Crystal & Space group & Theory & Interband ε2 (1.25 eV) \\
\hline
Rh$_4$ScCa$_2$P$_3$ & P$\bar{4}$m2, #115 & ML-r²SCAN & 21.8 \\
Co$_2$Zr$_8$C & C2/m, #12 & ML-r²SCAN & 33.6 \\
HfScMn6Al4 & R3 & ML-r²SCAN & 33.0 \\
CuPtNiHf & I$\bar{4}$m2, #119 & ML-r²SCAN & 22.3 \\
Zn$_6$AuIrBa$_2$ & Fmm2, #42 & ML-r²SCAN & 21.9 \\
Ga$_2$Ca$_3$Ge$_2$ & C2/m, #12 & ML-r²SCAN & 12.9 \\
TaSc$_2$Sr & Cmm2, #35 & ML-r²SCAN & 24.8 \\
Zn$_3$Si$_3$Pd$_7$W$_4$ & Pc, #7 & ML-r²SCAN & 33.7 \\
Zn$_3$Nb$_5$Zr$_9$Ge$_{10}$ & P6$_3$/mmc, #194 & ML-r²SCAN & 28.5 \\
Ag2 Ca1 In1 Pt3 Sr5 & P4/mmm & ML-r²SCAN & 17.1 \\
Ir$_2$YGeAs & P4/nmm, #129 & ML-r²SCAN & 23.2 \\
CrRuZr$_2$ & P4/mmm, #123 & ML-r²SCAN & 27.3 \\
Sc3Al20Ga4Ni27 & Cm & ML-r²SCAN & 22.9 \\
Ca8Ag8Ge8Pd2Au3 & Immm & ML-r²SCAN & 17.2 \\
Zn3Sc8 & Pm-3m & ML-r²SCAN & 33.5 \\
AlTa$_3$B$_8$ & P6/mmm, #191 & ML-r²SCAN & 32.0 \\